# A fitted model's guesses for possibly hypothetical materials (not calculations)

| compound | method | ρ_mass [g cm⁻³] |
|---|---|---|
| amorphous Te₄₈Sb₂₃Ga₁₃S₈Se₈ | an ML model of a learned potential | 5.5 |
| amorphous Te₅₀Ge₃₇Se₁₃ | an ML model of a learned potential | 5.1 |
| amorphous As44Sb12Se44 | an ML model of a learned potential | 4.6 |
| amorphous Ta50Al35La15 oxide | an ML model of a learned potential | 6.1 |
| amorphous Si84Y16 oxynitride with 30% N | an ML model of a learned potential | 3.0 |
| amorphous Se₄₂As₄₁Mg₉Sb₈ | an ML model of a learned potential | 4.4 |
| amorphous Ge90Mg10 oxide | an ML model of a learned potential | 3.2 |
| amorphous Ta₀.₆₁Si₀.₃₉O₁.₂₈N₀.₆₉ | an ML model of a learned potential | 5.8 |